InAsSb (12.5% Sb)/In0.1875Al0.8125As0.1875Sb0.8125 heterojunction on GaSb(001) | ML-HSE06+SOC (remark: this method failed a lab check) | valence band offset Ev(first layer) − Ev(second layer) -0.06 eV
InAlP (75% In)/GaAs heterojunction on In0.25Al0.75As(001) | ML-HSE06+SOC (remark: this method failed a lab check) | valence band offset Ev(first layer) − Ev(second layer) -0.66 eV